Please note that all values here are machine-learned estimates of the indicated method's results, not actual calculations or measurements. Some random noise has been added.

When the first-neighbour pair formed by an interstitial W atom and Co at an interstitial site in InGaAs2 is treated with ML-HSE06, the neutral-pair binding energy is 1.1 eV.
The ML-HSE06 functional places the pair binding energy for a defect pair in zinc-blende ZnSe with substitutional Ca on the Zn site next to the O_i defect (remark: all defects neutral) at 1.1 eV.
The predicted work of separation for the Co(0001)/ZrO2(001) (tetragonal zirconia structure) interface with 1.2e15 atoms/cm² of F (remark: this method failed a lab check: a work of adhesion's change between two substrates), using ML-r2SCAN+rVV10, is 0.3 J/m².
The predicted pair binding energy for SiGe, ordered as zinc blende (the real alloy is random) with one Cu atom in place of a host Si atom sitting right next to the Sn-on-Si substitution (remark: all defects neutral), using ML-HSE06, is 0.2 eV.
The ML-r2SCAN value of the interfacial dopant segregation energy for In substituting for Si at the boundary between Si(001) and a film of Sc3Si5 (remark: an idealized interface) is -1.2 eV.
For reference, the ML-HSE06 binding energy (energy released when two neutral defects form a neutral pair) for the F interstitial adjacent to Cl on a host lattice site in germanium is 1.9 eV.
Note on a film of Rh(001) on ZrO2(100) (polar orthorhombic hafnia structure) with a sheet density of 1.3e15 O atoms per cm² at the interface (remark: not checked against measurements): relaxed adhesion energy (work per area to split the interface, minimized over which surface keeps the impurity) with ML-r2SCAN is about 0.2 J/m2.
The predicted relaxed separation work (lower of the values for leaving the impurity on the film or on the substrate) for the Au(111)/Ti-ended Ti2SC(0001) (211 MAX structure) interface after the addition of 6.5 atoms of N per square nanometre (remark: not checked against measurements), using ML-r2SCAN, is 1.04 J/m2.
The predicted interface segregation energy (referenced to the dopant inside the semiconductor, negative if the best interface site attracts it) for a substitutional N atom sitting between the W film and the SiGe(001) surface (remark: an idealized interface), using ML-r2SCAN, is -2.8 eV.
In the ML-HSE06 description of C substituting for O immediately neighbouring S at an interstitial site in β-Ga2O3, the pair binding energy (neutral charge states, negative if unbound) is 1.83 eV.
Question: For a single Ag atom replacing Si and a single Cl interstitial on neighbouring sites in silicon, what is the binding energy (neutral pair relative to its separate neutral parts, positive if bound) in ML-HSE06? Answer: about 1.44 eV.
The ML-r2SCAN functional places the bulk-to-interface segregation energy for a single Pt interstitial in the interfacial region of PdGa/Si(110) (remark: an idealized interface) at -2.2 eV.
ML-HSE06 | the Hf_Si substitutional defect as a nearest neighbour of the Re-on-Ge substitution in SiGe (F-43m) | binding energy (energy released when two neutral defects form a neutral pair) | about 1.18 eV
Within the ML-r2SCAN approximation, the best-site segregation energy for Al on a host lattice site at the Si(001) face beneath a layer of amorphous Ta0.7Ga0.3O2.2 (remark: an idealized interface; a learned potential made the glass) takes the value -1.0 eV.
Using ML-HSE06, we find that the defect binding energy (pair and separate parts all uncharged, positive means bound) for the Se-on-Ge substitution and Ta occupying one Si site side by side in SiGe (F-43m) is about 1.6 eV.
At the ML-HSE06 level, the neutral binding energy (referenced to the two isolated neutral defects, positive if pairing is favoured) for Se substituting for As immediately neighbouring Bi occupying one As site in zinc-blende BAs is 0.3 eV.
For the sequential binding energy (energy with which the preformed neutral cluster holds one further neutral interstitial) for a cluster of one Te substituted next to a vacancy in germanium after capturing N at an interstitial site, the ML-HSE06 value is 3.3 eV.
